O2BaS2 in P-3m1 | ML-HSE | estimated band gap with spin-orbit coupling 3.12 eV
Ho₂RhBi₂ in C2/m | ML-r2SCAN+rVV10 (remark: 4f levels left out) | estimated band gap with spin-orbit coupling 0.00 eV
Sb₄Te₃ in R-3m | ML-r2SCAN+rVV10 | estimated band gap with spin-orbit coupling 0.00 eV
AlYSi₂O₇ in I-42d | ML-HSE | estimated band gap with spin-orbit coupling 6.93 eV
Rb₂KHoF₆ in P2₁/c | ML-r2SCAN+rVV10 (remark: 4f levels left out) | estimated band gap with spin-orbit coupling 7.13 eV
Ta3MoNi2B4 in Pmm2 | ML-r²SCAN | estimated band gap with spin-orbit coupling 0.00 eV
AcLaSc₂I₂ in Cm | ML-r2SCAN+rVV10 | estimated band gap with spin-orbit coupling 0.01 eV
Ba₅Mg₅Al₂Ge₁₀Au₃ in P2/m | ML-r²SCAN | estimated band gap with spin-orbit coupling 0.00 eV
Li₂NaBiBr₆ in C2 | ML-r2SCAN+rVV10 | estimated band gap with spin-orbit coupling 2.77 eV
Ta₂V₄Pt₃N₃ in C2/c | ML-r²SCAN | estimated band gap with spin-orbit coupling 0.00 eV
CsBaVO₄ in P2₁/m | ML-HSE | estimated band gap with spin-orbit coupling 5.62 eV
Hf2TiNi2Mn2As4 in Pm | ML-r²SCAN | estimated band gap with spin-orbit coupling 0.00 eV
Mg4HgTe5 in P63mc | ML-HSE | estimated band gap with spin-orbit coupling 1.64 eV
ZnSnPAs in P2₁ | ML-HSE | estimated band gap with spin-orbit coupling 1.14 eV
Ba₂CuAu₃Ga₄ in P-4m2 | ML-r²SCAN | estimated band gap with spin-orbit coupling 0.00 eV
Pt₉Zn₂Sb in C2 | ML-r²SCAN | estimated band gap with spin-orbit coupling 0.00 eV